## crystalline W3TaC4/a-Al2O3, with 7 O/nm² at the interface
ML-r2SCAN results
remark: a learned potential made the glass
work of separation with slabs frozen at the interface geometry: 1.69 J/m²

## YSi3/a-HfO2
ML-r2SCAN results
remark: a learned potential made the glass
work of separation with slabs frozen at the interface geometry: 2.04 J/m²

## Ru3La/a-HfO2, with 4.5 O/nm² at the interface
ML-r2SCAN results
remark: a learned potential made the glass
work of separation with slabs frozen at the interface geometry: 3.02 J/m²

## crystalline IrMo/a-HfO2
ML-r2SCAN results
remark: a learned potential made the glass
work of separation with slabs frozen at the interface geometry: 2.79 J/m²

## Sn3Si/a-HfO2
ML-r2SCAN results
remark: a learned potential made the glass
work of separation with slabs frozen at the interface geometry: 0.80 J/m²

## crystalline AgTiC2/a-HfSiO4
ML-r2SCAN results
remark: a learned potential made the glass
work of separation with slabs frozen at the interface geometry: 1.17 J/m²

## Mg3Hf/a-HfO2
ML-r2SCAN results
remark: a learned potential made the glass
work of separation with slabs frozen at the interface geometry: 1.98 J/m²

## Zr3W/a-HfO2
ML-r2SCAN results
remark: a learned potential made the glass
work of separation with slabs frozen at the interface geometry: 3.54 J/m²

## crystalline Cd3HfN4/a-ZrO2, with 7 O/nm² at the interface
ML-r2SCAN results
remark: a learned potential made the glass
work of separation with slabs frozen at the interface geometry: 3.09 J/m²

## crystalline TiZrC2 on amorphous HfO2
ML-r2SCAN results
remark: a learned potential made the glass
work of separation with slabs frozen at the interface geometry: 1.78 J/m²

## Ni3Ru/a-ZrO2
ML-r2SCAN results
remark: a learned potential made the glass
work of separation with slabs frozen at the interface geometry: 1.98 J/m²

## crystalline MoCd on amorphous ZrO2 with 2 O/nm² between them
ML-r2SCAN results
remark: a learned potential made the glass
work of separation with slabs frozen at the interface geometry: 2.24 J/m²